Surrogate-model predictions

Compound	Space group	System	Method	Remark	Result
polar orthorhombic HfO2	Pca2_1	Te incorporated on the O sublattice complexed with Y incorporated on the Hf sublattice	ML-estimated HSE06	-	E_bind (positive = bound) for (Te(O)-Y(Hf))′′′ formed from Te(O)′′ + Y(Hf)′ 0.18 eV
monoclinic ZrO2	-	Re incorporated on the Zr sublattice complexed with a H interstitial	ML-estimated HSE06	shallow levels aren't counted	(2+/+) CTL above the VBM 3.46 eV
low quartz (SiO2)	-	Lu incorporated on the Si sublattice complexed with Re incorporated on the Si sublattice	ML-estimated HSE06	-	E_bind (positive = bound) for n-type limit, E_F = E_c -0.35 eV
β-Ga2O3	C2/m	Y incorporated on the Ga sublattice complexed with a H interstitial	estimated HSE06	-	E_bind (positive = bound) for n-type limit, E_F = E_c 0.13 eV
theta-Al2O3	C2/m	B on Al's site next to interstitial C	surrogate HSE06	-	E_bind (positive = bound) for (B(Al)-C(i))^{••} formed from B(Al)^{×} + C(i)^{••} 1.98 eV